Surrogate-model predictions (not simulated directly).

## Ca5PtSi2 (I4/mcm)
ML-r²SCAN results
universal anisotropic index: 0.62

## Ni$_3$Zr$_2$TaO$_9$ (P-3m1)
ML-r²SCAN+U results
universal anisotropic index: 0.270

## Ag2InAlSe4 (I-4)
ML-r²SCAN+rVV10 results
universal anisotropic index: 0.88

## Sn2Rh5GaC2 (P-1)
ML-r²SCAN results
universal anisotropic index: 0.59

## Y$_2$AgIn (Iba2)
ML-r²SCAN results
universal anisotropic index: 0.85

## AgCa$_2$F$_{12}$ (P-1)
ML-r²SCAN+rVV10 results
universal anisotropic index: 3.3

## ordered Mg$_{0.5}$Cd$_{0.5}$S (I-42d)
ML-r²SCAN results
universal anisotropic index: 1.22

## Er$_2$PdAl$_6$Si$_4$ (R-3m)
ML-r²SCAN results
universal anisotropic index: 0.247

## Sc$_{32}$In$_{21}$Ni$_8$Au$_3$ (Pmmn)
ML-r²SCAN results
universal anisotropic index: 0.266

## Zr$_3$CoCrPtAl$_3$ (P-6)
ML-r²SCAN results
universal anisotropic index: 1.00

## SrCoCuZn (P3m1)
ML-r²SCAN results
universal anisotropic index: 2.59

## Ti6Co16Mg7 (Fm-3m)
ML-r²SCAN results
universal anisotropic index: 0.36